Surrogate-model predictions

Formula, Theory, Work of separation W_sep [J m⁻²]
Pm-3m LaMg(110) on P4/nmm PaAs2(001), ML-r2SCAN+rVV10, 1.78